## LaSmFe2O8 (#119)
ML-r2SCAN+U results
electron mass (in the ab plane): 3.4 m_e

## Rb3K3PbCl8 (#166)
ML-r2SCAN+U+rVV10 results
electron mass (in the ab plane): 0.90 m_e

## AgGa5Se8 (#111)
ML-r2SCAN+rVV10 results
electron mass (in the ab plane): 0.165 m_e

## SmGa3(BO3)4 (R32)
ML-r2SCAN+U results
electron mass (in the ab plane): 0.90 m_e

## AgAuAl2S4 (#121)
ML-r2SCAN meta-GGA results
electron mass (in the ab plane): 0.207 m_e

## FrTcO4 (#123)
ML-r2SCAN meta-GGA results
electron mass (in the ab plane): 2.48 m_e

## CdGaBO4 (#82)
ML-r2SCAN meta-GGA results
electron mass (in the ab plane): 0.39 m_e

## magnesium thiogallate (#160)
ML-r2SCAN meta-GGA results
electron mass (in the ab plane): 0.211 m_e

## Na2MgZrO4 (#119)
ML-r2SCAN meta-GGA results
electron mass (in the ab plane): 0.49 m_e

## MgNiZr2O6 (#146)
ML-r2SCAN+U results
electron mass (in the ab plane): 13.0 m_e

## Li2MgMn2O6 (R-3)
ML-r2SCAN+U results
electron mass (in the ab plane): 3.1 m_e

## KBaPaSe4 (#107)
ML-r2SCAN+rVV10 results
electron mass (in the ab plane): 3.5 m_e

## K4Rb2SbAs (#187)
ML-r2SCAN+rVV10 results
electron mass (in the ab plane): 0.183 m_e

## Y6Al2SiSe14 (#143)
ML-r2SCAN+rVV10 results
electron mass (in the ab plane): 1.39 m_e

## Cs2PtBr2Cl4 (#139)
ML-r2SCAN+rVV10 results
electron mass (in the ab plane): 0.76 m_e

## KTeO4 (I41/a)
ML-r2SCAN meta-GGA results
electron mass (in the ab plane): 3.9 m_e

## Cs3MgCd2F9 (#164)
ML-r2SCAN+rVV10 results
electron mass (in the ab plane): 0.49 m_e

## SrCdCl6 (#149)
ML-r2SCAN meta-GGA results
electron mass (in the ab plane): 4.5 m_e

## K3(SeO4)F (#140)
ML-r2SCAN meta-GGA results
electron mass (in the ab plane): 0.61 m_e

## PbGe3I8 (R-3m)
ML-r2SCAN+rVV10 results
electron mass (in the ab plane): 0.256 m_e

## NaAg2PSe4 (#121)
ML-r2SCAN+rVV10 results
electron mass (in the ab plane): 0.223 m_e

## YIrH6 (#166)
ML-r2SCAN meta-GGA results
electron mass (in the ab plane): 0.64 m_e

## Mn2Nb2Tl3Cu11O15 (#122)
ML-r2SCAN+U results
electron mass (in the ab plane): 1.34 m_e

## potassium diselenide (#189)
ML-r2SCAN+rVV10 results
electron mass (in the ab plane): 2.04 m_e